# Machine-learning estimates for possibly hypothetical materials (not calculations)

Q: What does ML-DFT-r2SCAN give for Cs3SrCu2(SCN)7 [I-42m]?
A: The electron DOS mass m_de is 3.8 m₀.

Q: What does ML-r2SCAN+rVV10 give for a film of body-centered cubic lithium(110) on hexagonal ruthenium(0001)?
A: The work function difference (Li minus Ru) is -1.90 eV.